1. Na3Sn2ClF6 (R-3c), Sb(Sn): ML-r2SCAN with HSE06 band edges (remark: further charges may be stable) acceptor ionization energy (0/-) 3.32 eV
2. InP (F-43m), Ru on In's site: ML-HSE06 (remark: further charges may be stable) acceptor ionization energy (0/-) 1.33 eV
3. Tl2Cu2ZrSe4 (C2/m), V(Zr): ML-r2SCAN+rVV10 with HSE06 band edges (remark: further charges may be stable) acceptor ionization energy (0/-) 0.00 eV
4. InRh(BO3)2 (P4_12_12), In(Rh): ML-DD-RSH-CAM (remark: further charges may be stable) acceptor ionization energy (0/-) 4.22 eV
5. CaAl2Te4 (P4/nbm), Te(i): ML-HSE06 (remark: further charges may be stable) acceptor ionization energy (0/-) 1.81 eV
6. As2S3 (P2_1/c), Cl(S): ML-r2SCAN+rVV10 with HSE06 band edges (remark: further charges may be stable) acceptor ionization energy (0/-) 2.08 eV
7. ordered Sn0.5Ge0.5PO4 (C2/m), In(Sn): ML-r2SCAN+rVV10 with HSE06 band edges (remark: further charges may be stable) acceptor ionization energy (0/-) 2.33 eV
8. SrMg3SiN4 (I4_1/a), Co(Mg): ML-HSE06 (remark: further charges may be stable) acceptor ionization energy (0/-) 2.77 eV
9. BaMn2AsP (I4mm), V(P): ML-DD-RSH-CAM (remark: further charges may be stable) acceptor ionization energy (0/-) 1.31 eV
10. C6H14O (C2/m), Al(C): ML-HSE06 (remark: further charges may be stable) acceptor ionization energy (0/-) 4.25 eV
11. Ba2Sn (Pnma), K(Ba): ML-HSE06 (remark: further charges may be stable) acceptor ionization energy (0/-) 0.00 eV
12. BaB2O4 (P2_1/c), V(O): ML-HSE06 (remark: further charges may be stable) acceptor ionization energy (0/-) 6.44 eV